Estimates for ideal, clean interfaces

When P-62m Pd2Si(11-21) on R-3m PdCoO2(0001) is calculated with ML-predicted r2SCAN+rVV10, the work of separation is 4.52 J/m^2.